The following values are all machine-learning estimates of the named functional's results, rather than calculations or measurements. Some random noise has been added.

If surrogate HSE06 is used for the (O_i + H_Ge) complex in Ge, the resulting Eb (neutral defects, > 0 is attractive) is 1.3 eV.
In the surrogate r2SCAN description of interstitial Zr at the ZrGe/SiGe(110) interface (remark: an idealized interface), the minimum segregation energy (interface minus semiconductor interior, at the most favourable site) is -1.59 eV.
We report the surrogate HSE06 total association energy (energy released when the vacancy and all dopants come together, all species neutral) for a vacancy with two Sb and two Ge on neighbouring lattice sites in Si as 4.0 eV.
Note on an overlayer of Nb(110) on scheelite-structured LiYF<sub>4</sub>(101) with 2.2e14 atoms/cm² of P at the buried interface (remark: this method failed a lab check: a work of adhesion's change between two substrates): work of separation (relaxed separated slabs minus the joined interface, per unit area, with the impurity on its preferred side) with surrogate r2SCAN+rVV10 is 0.9 J/m2.
Question: For Hᵢ–Naᵢ in zinc-blende GeSi (F4̄3m, chemically ordered alloy), what is the E_b (neutral pair from neutral constituents, > 0 is attractive) in surrogate HSE06? Answer: 0.8 eV.
For a system consisting of C on Te's site next to interstitial Ni in ZnTe (F-43m), the surrogate HSE06 binding energy Eb (neutral pair from neutral constituents, isolated defects minus complex) is 2.4 eV.
For the Bi_Ge substitutional defect at the plane of contact between Sc<sub>3</sub>Si<sub>5</sub> (AlB2 type with ordered vacancies) and Ge(001) (remark: an idealized interface), surrogate r2SCAN gives the interface segregation energy (lowest-energy interface site minus semiconductor bulk site) as -1.2 eV.
We consider Tl(0001) on Ga<sub>2</sub>O<sub>3</sub>(100) (β-gallia type) with N at 1.29 monolayer coverage between them (remark: this method failed a lab check: a work of adhesion's change between two substrates), for which the surrogate r2SCAN+rVV10 work of adhesion (energy per area to part the interface into relaxed surfaces, leaving the impurity where the energy is lower) is 0.3 J/m2.
Checked the surrogate HSE06 interstitial binding energy (relative to the existing neutral cluster and a distant neutral interstitial, positive if bound) for a single ZnV defect in diamond-cubic germanium after capturing one N atom in an interstitial position and got 3.6 eV.
Here the binding energy (positive if they attract) (between neutral defects) for a Mn–C defect pair (Mn_i–C_i) in zinc blende GeSi (long-range-ordered alloy) is given by surrogate HSE06 as 1.54 eV.
Question: For the (Be_Ga + Ni_Ga) complex in zinc-blende GaAs, what is the complex binding energy for neutral defects (energy released on pairing) in surrogate HSE06? Answer: about -0.1 eV.
Note that the surrogate r2SCAN+rVV10 work of adhesion (energy per area to part the interface into relaxed surfaces, leaving the impurity where the energy is lower) for TiN(001) on Hf-terminated orthorhombic perovskite-structured SrHfO<sub>3</sub>(101) with a sheet density of 1.1e15 N atoms per cm² where the two meet (remark: this method failed a lab check: a work of adhesion's change between two substrates) is 0.5 J/m2.
The surrogate HSE06 value of the binding energy Eb (positive means attraction) for neutral pair from neutral constituents for Ba on Al's site next to P on N's site in wurtzite AlN (P63mc) is about 0.1 eV.
System: an interface between Ba and Si(001) containing Zn at a site normally held by Si (remark: an idealized interface); functional: surrogate r2SCAN; interface segregation energy (lowest-energy interface site minus semiconductor bulk site): -1.5 eV.
Checked the surrogate HSE06 complex binding energy for neutral pair from neutral constituents (positive means attraction) for Te_Si-Nb_i in Si and got 0.7 eV.
